Estimates for ideal, clean interfaces

Calculations on hexagonal MgB₂(0001) on cubic Cu₃Au(111) with estimated r2SCAN+rVV10 yield a work of separation of 3.5 J/m².
With estimated r2SCAN+rVV10, we obtain for FeB-type ZrGe(001) on hexagonal Tm(10-11) a work of separation of 2.7 J/m².